Machine-learning estimates, not calculations

Task: estimate the ML-estimated r2SCAN+rVV10 result for Fd-3m MgIn2S4(100) on P4/nmm NdSF(001).
Answer: work of separation 0.6 J/m²

Q: What does ML-estimated r2SCAN+rVV10 give for cubic BaNbO$_{3}$(110) on top of cubic LaSn$_{3}$(110)?
A: The work of separation is 1 J/m².

Q: What does ML-estimated r2SCAN+rVV10 give for cubic YIr$_{2}$(111) on top of cubic Mo(110)?
A: The work of separation is 4.2 J/m².

Task: estimate the ML-estimated r2SCAN+rVV10 result for hexagonal Ti(10$\bar{1}$0) on top of tetragonal AuI(001) (remark: this method failed a lab check: work of separation).
Answer: work of separation 1.7 J/m²

Task: estimate the ML-estimated r2SCAN+rVV10 result for trigonal PtSe$_{2}$(0001) on top of trigonal SrMg$_{2}$As$_{2}$(0001) (remark: this method failed a lab check: work of separation).
Answer: work of separation 0.5 J/m²

Q: What does ML-estimated r2SCAN+rVV10 give for cubic Mo$_{3}$Ge(100) on top of cubic SrTl(111)?
A: The work of separation is 2.1 J/m².

Task: estimate the ML-estimated r2SCAN+rVV10 result for Fe(110)/MoO$_{2}$($\bar{1}$01) (remark: this method has passed no lab check, and failed one on pairs that react).
Answer: work of separation 2.3 J/m²

Task: estimate the ML-estimated r2SCAN+rVV10 result for orthorhombic Co$_{2}$Si(001) on top of hexagonal Zr$_{3}$Al$_{3}$C$_{5}$(0001).
Answer: work of separation 3.1 J/m²

Task: estimate the ML-estimated r2SCAN+rVV10 result for orthorhombic W$_{2}$C(111) on top of orthorhombic NiB(111).
Answer: work of separation 4.1 J/m²

Q: What does ML-estimated r2SCAN+rVV10 give for Rh(111)/WO$_{2}$(100) (remark: this method has passed no lab check, and failed one on pairs that react)?
A: The work of separation is 2.2 J/m².

Task: estimate the ML-estimated r2SCAN+rVV10 result for Pmn21 WTe2(001) on P63/mmc Co(10-10).
Answer: work of separation 1.1 J/m²

Q: What does ML-estimated r2SCAN+rVV10 give for tetragonal Fe$_{2}$B(211) on top of cubic TlBr(110) (remark: this method failed a lab check: work of separation)?
A: The work of separation is 0.8 J/m².

Q: What does ML-estimated r2SCAN+rVV10 give for orthorhombic YSi(111) on top of tetragonal Hf$_{3}$Si$_{2}$(100)?
A: The work of separation is 2.4 J/m².

Q: What does ML-estimated r2SCAN+rVV10 give for monoclinic GdNbO$_{4}$(010) on top of monoclinic GdTaO$_{4}$(010)?
A: The work of separation is 1.9 J/m².

Q: What does ML-estimated r2SCAN+rVV10 give for orthorhombic Pd$_{3}$S(111) on top of tetragonal SrS$_{2}$(100) (remark: this method failed a lab check: work of separation)?
A: The work of separation is 1.6 J/m².

Task: estimate the ML-estimated r2SCAN+rVV10 result for C2/c BiVO4(110) on I4/mcm SrS2(100).
Answer: work of separation 0.9 J/m²